Values estimated by a neural network for real and hypothetical materials:

A (0001) slab of Hf-Mn compound HfMn2 (space group R-3m) was studied in ML-DFT (r2SCAN), where its work function equals 3.34 eV.
A (110) slab of iron chromium telluride FeCrTe5 (space group Pnnm) was studied in ML-r2SCAN+rVV10, where its work function equals 4.98 eV.
Within ML-r2SCAN+rVV10, a Rh2Si2Se(110) slab (space group Pbcn) is found to have a work function of 4.95 eV.
Within ML-DFT (r2SCAN), the (113) surface of Ti2Sb2O (space group P4/mmm) is found to have a work function of 4.43 eV.
Within ML-r2SCAN+rVV10, a (112) slab of Ag-Zn-In compound Ag2ZnIn (space group Cmcm) is found to have a work function of 4.38 eV.
Within ML-DFT (r2SCAN), a (0001) slab of yttrium cobalt boride Y3Co7B2 (space group P6_3/mmc) is found to have a work function of 2.98 eV.
Within ML-DFT (r2SCAN), an InC3Sn2(10-10) slab (space group P-3m1) is found to have a work function of 4.29 eV.
Within ML-DFT (r2SCAN), a diiron boride(101) slab (space group I4/mcm) is found to have a work function of 4.15 eV.